Machine-learning estimates, not calculations

## wurtzite ZnO, (Ag_Zn + Cu_Zn) complex
ML-HSE06 results
binding energy (positive if they attract) (between neutral defects): 0.26 eV

## InGaZnO4 (space group P2/m, no. 10), (As_O + Y_Zn) complex, modeled as an ordered alloy
ML-HSE06 results
binding energy (positive if they attract) (Fermi level at mid-gap): -0.15 eV